ML-r²SCAN+rVV10 gives Fr2TlAs (space group Amm2) (at 300 K) a phonon thermal conductivity for a grain size of 100 nm of 0.422 W/mK. ML-r²SCAN+rVV10 predicts that YAgSSe (space group R3m, rhombohedral) has a bulk modulus divided by modulus of rigidity of 3.96. ML-r²SCAN+rVV10 gives La2BiCuO (space group P4/mmm) a lowest plasmon frequency of 11.6 eV. ML-r²SCAN+U gives Bi2CrO4 (space group C2/c) (at 300 K) a κ_L along c of 3.20 W/mK.